Estimated by a model fitted to DFT

compound	symmetry	case	method	remark	transition level ε(-1/-3) measured from the VBM [eV]
monoclinic HfO2	P21/c	Lu on Hf's site next to Sn on Hf's site	estimated HSE06	shallow levels aren't counted	4.73